However they are worded, all statements below give machine-learned estimates of the named method's results, not calculations or measurements. Some random noise has been added.

ML-predicted HSE06 hybrid DFT binding energy of the complex for neutral defects (positive means attraction) for a Li_i-O_Ge pair in zinc-blende Si0.5Ge0.5 (chemically ordered alloy): 0.75 eV.
For the TeV complex in germanium with one sulfur atom in an interstitial position attached, the attachment energy (one extra neutral interstitial joining a neutral cluster, positive if bound) expected from ML-predicted HSE06 hybrid DFT is 3.34 eV.
In the ML-predicted HSE06 hybrid DFT description of a vacancy whose nearest neighbours include two S and two Te in diamond cubic silicon (remark: all defects neutral), the total cluster binding energy is 11.07 eV.
For a monovacancy with three Bi substituted in its first shell in diamond-cubic Ge (Fd-3m) with the Hf_i defect attached, we find the ML-predicted HSE06 hybrid DFT interstitial trapping energy (energy before capture minus energy after, neutral charge states throughout) to be about 1.4 eV.
For reference, the ML-predicted HSE06 hybrid DFT Eb (neutral defects, > 0 is attractive) for Se on Ge's site next to interstitial Cl in diamond-cubic Ge (Fd-3m) is 1.9 eV.
Within the ML-predicted HSE06 hybrid DFT approximation, the incremental interstitial binding energy for the defect in diamond cubic Si (Fd-3m) made by adding a single tungsten interstitial to a vacant site bordered by one Ge in substitutional positions (remark: all defects neutral) takes the value 3.0 eV.
According to ML-predicted HSE06 hybrid DFT, the trapping energy (energy released when the neutral cluster binds one more neutral interstitial) for interstitial aluminum added to a vacancy whose nearest neighbours include four B in α-Ge equals 5.3 eV.
Using ML-predicted HSE06 hybrid DFT, we find that the neutral-interstitial binding energy for a monovacancy with four In substituted in its first shell in Si-I after capturing an extra chlorine atom between lattice sites is 3.93 eV.
With exchange and correlation described by ML-predicted HSE06 hybrid DFT, the binding energy (positive if they attract) (between neutral defects) for the Mn–S complex (Mn_i–S_i) in zinc-blende SiGe (F-43m, atomically ordered alloy) is 1.6 eV.
ML-predicted HSE06 hybrid DFT | an Y–Pt defect pair (Y_Ge–Pt_i) in Ge | binding energy (positive if they attract) (between neutral defects) | about 3.0 eV
ML-predicted HSE06 hybrid DFT | the vacancy-centred Al2As2V cluster in Ge | total complex binding energy (summed formation energies of the neutral constituents minus that of the neutral cluster) | 3.83 eV
Modelling a W–Ba defect pair (Wᵢ–Ba_Si) in diamond cubic silicon with ML-predicted HSE06 hybrid DFT, one finds that the complex binding energy (energy released on pairing) for neutral pair from neutral constituents is 2.51 eV.
The binding energy E_b (neutral pair from neutral constituents, energy released on pairing) for Zn on Ge's site next to interstitial O in diamond-cubic Ge (Fd-3m), according to ML-predicted HSE06 hybrid DFT, is about 0.6 eV.
